Estimated by a model fitted to DFT

MgO (magnesia), Se–Lu complex (Se_O–Lu_Mg) by ML-hybrid DFT (HSE06) (remark: shallow levels aren't counted) => transition level above valence band (0/-1) 6.33 eV
m-hafnium dioxide, O–Lu complex (O_i–Lu_Hf) by ML-hybrid DFT (HSE06) (remark: shallow levels aren't counted) => transition level above valence band (0/-1) 1.22 eV
Si (silicon), vanadium at an interstitial site paired with Be at an interstitial site by ML-predicted hybrid DFT (HSE06) (remark: shallow levels aren't counted) => transition level above valence band (+2/+1) 0.09 eV
ZnO (zinc(II) oxide), N–vacancy complex (N_i–V_Zn) by surrogate hybrid DFT (HSE06) (remark: shallow levels aren't counted) => transition level above valence band (0/-1) 1.65 eV
rhombohedral perovskite lanthanum aluminum oxide, K–Cu complex (K_i–Cu_La) by estimated hybrid DFT (HSE06) (remark: shallow levels aren't counted) => transition level above valence band (+1/0) 0.8 eV
GaN (gallium(III) nitride), Ta–Sn complex (Ta_Ga–Sn_Ga) by ML-hybrid DFT (HSE06) (remark: shallow levels aren't counted) => transition level above valence band (+3/+2) 2.03 eV
zinc-blende GaP (F-43m), Cu on Ga's site next to Zr on Ga's site by ML-estimated hybrid DFT (HSE06) (remark: shallow levels aren't counted) => transition level above valence band (0/-1) 0.44 eV
4H-silicon carbide, Ni–Ni complex (Ni_i–Ni_i) by surrogate hybrid DFT (HSE06) (remark: shallow levels aren't counted) => transition level above valence band (+2/+1) 0.51 eV
beta-Ga2O3 (C2/m), P on O's site next to Y on Ga's site by ML-hybrid DFT (HSE06) (remark: shallow levels aren't counted) => transition level above valence band (+1/0) 2.7 eV
cubic CaF2 (calcium fluoride) (Fm-3m), Zr–Si complex (Zr_Ca–Si_F) by ML-predicted hybrid DFT (HSE06) (remark: shallow levels aren't counted) => transition level above valence band (+7/+5) 3.15 eV
rutile germanium oxide, Sn–As complex (Sn_Ge–As_Ge) by estimated hybrid DFT (HSE06) (remark: shallow levels aren't counted) => transition level above valence band (+1/-1) 3.62 eV
β-silicon nitride, Te–Be complex (Te_N–Be_Si) by estimated hybrid DFT (HSE06) (remark: shallow levels aren't counted) => transition level above valence band (+2/+1) 0.72 eV
sinoite (disilicon dinitride oxide), F–As complex (F_O–As_O) by ML-estimated hybrid DFT (HSE06) (remark: shallow levels aren't counted) => transition level above valence band (+2/+1) 0.59 eV
monoclinic HfZrO4 (HZO) (Pc), N–F complex (N_i–F_O), chemically ordered alloy by ML-estimated hybrid DFT (HSE06) (remark: shallow levels aren't counted) => transition level above valence band (+2/0) 2.32 eV
bixbyite scandium(III) oxide, Ge–Be complex (Ge_Sc–Be_Sc) by ML-hybrid DFT (HSE06) (remark: shallow levels aren't counted) => transition level above valence band (0/-2) 4.18 eV
cubic yttrium(III) oxide, Mn–Ti complex (Mn_i–Ti_Y) by ML-hybrid DFT (HSE06) (remark: shallow levels aren't counted) => transition level above valence band (+3/+2) 2.32 eV
AlN (aluminum nitride), Ni–Nb complex (Ni_i–Nb_Al) by estimated hybrid DFT (HSE06) (remark: shallow levels aren't counted) => transition level above valence band (+2/+1) 2.82 eV
InP (indium(III) phosphide), Mg–K complex (Mg_In–K_In) by estimated hybrid DFT (HSE06) (remark: shallow levels aren't counted) => transition level above valence band (+1/-1) 0.22 eV
alpha-aluminium oxide (R-3c), Zn–S complex (Zn_Al–S_O) by surrogate hybrid DFT (HSE06) (remark: shallow levels aren't counted) => transition level above valence band (+5/+3) 0.23 eV
ZnTe (zinc telluride), Hf–Ca complex (Hf_Zn–Ca_Zn) by surrogate hybrid DFT (HSE06) (remark: shallow levels aren't counted) => transition level above valence band (+2/0) 1.47 eV
zinc-blende SiGe (F-43m), Co on Ge's site next to interstitial Ge, an ordered alloy by ML-predicted hybrid DFT (HSE06) (remark: shallow levels aren't counted) => transition level above valence band (+1/0) 0.75 eV
bixbyite indium sesquioxide, Zn–Ca complex (Zn_In–Ca_In) by estimated hybrid DFT (HSE06) (remark: shallow levels aren't counted) => transition level above valence band (0/-1) 1.35 eV
monoclinic ZrO2 (P21/c), Nb on Zr's site next to Ni on Zr's site by ML-hybrid DFT (HSE06) (remark: shallow levels aren't counted) => transition level above valence band (+2/+1) 0.4 eV
anatase (titania), vanadium at an interstitial site paired with a Sr atom occupying a Ti lattice site by ML-estimated hybrid DFT (HSE06) (remark: shallow levels aren't counted) => transition level above valence band (-1/-2) 3.58 eV
A-type lanthanum(III) oxide, Mg–C complex (Mg_La–C_O) by ML-hybrid DFT (HSE06) (remark: shallow levels aren't counted) => transition level above valence band (-2/-3) 3.88 eV
2H-tungsten diselenide (P63/mmc), Ta–Al complex (Ta_W–Al_W) by ML-predicted hybrid DFT (HSE06) (remark: shallow levels aren't counted) => transition level above valence band (-2/-3) 0.99 eV
GaAs (gallium(III) arsenide), Fe–Cr complex (Fe_i–Cr_i) by ML-hybrid DFT (HSE06) (remark: shallow levels aren't counted) => transition level above valence band (+2/+1) 0.49 eV
monoclinic InGaZnO4 (IGZO) (P2/m), vacancy–Be complex (V_Ga–Be_Ga), chemically ordered alloy by surrogate hybrid DFT (HSE06) (remark: shallow levels aren't counted) => transition level above valence band (+1/0) 0.51 eV
h-boron nitride (P63/mmc), Sc–C complex (Sc_B–C_N) by surrogate hybrid DFT (HSE06) (remark: shallow levels aren't counted) => transition level above valence band (+2/+1) 0.25 eV
CdTe (cadmium telluride), N–P complex (N_i–P_Cd) by surrogate hybrid DFT (HSE06) (remark: shallow levels aren't counted) => transition level above valence band (+1/0) 0.33 eV
zircon-type ZrSiO4, P–Mn complex (P_O–Mn_Zr) by ML-estimated hybrid DFT (HSE06) (remark: shallow levels aren't counted) => transition level above valence band (+1/0) 2.73 eV
low quartz (silicon dioxide), Sb–C complex (Sb_Si–C_Si) by estimated hybrid DFT (HSE06) (remark: shallow levels aren't counted) => transition level above valence band (-1/-2) 7.51 eV